Output of a DFT surrogate (not first-principles results):

Bi(0001) deposited on NbN(001)
functional: ML-r²SCAN+rVV10
remark: this method failed a lab check
work of separation: 0.81 J/m²